A fitted model's guesses for real and hypothetical materials

| formula | space group | case | theory | work function [eV] |
|---|---|---|---|---|
| Ir₆Re₂V₁₂Ta₆Y₃ | I4/mmm, #139 | (103) slab | ML-r²SCAN | 3.83 |
| Cu₅Te₅Pd₃Rh₂ | P6̄2m, #189 | (101̄1) slab | ML-r²SCAN | 4.66 |